These calculated values have been blurred a little, so none is exact

β-Ga2O3 in C2/m, Ca on Ga's site next to Si on Ga's site; approximate HSE06; binding energy of the 0 complex 0.7 eV
InGaZnO4 in P2/m, Li_Zn-Si_Ga complex, an ordered alloy; approximate HSE06; energy lowering upon pairing, Li_Zn(0) + Si_Ga(+1) → Li_Zn–Si_Ga(+1) 0.44 eV
zinc-blende InP, single Be atom replacing In adjacent to P at a site normally held by In; approximate HSE06; neutral binding energy 1.22 eV
zinc-blende GaAs, Mg on Ga's site next to a vacancy of As; approximate HSE06 (remark: v_As can rearrange into a lower defect); binding energy of the +2 complex 1.02 eV